Estimated by a model fitted to DFT

estimated r2SCAN+rVV10 run on Ru4Si3(010)/YZn(110) junction finished: W_sep = 3.3 J/m2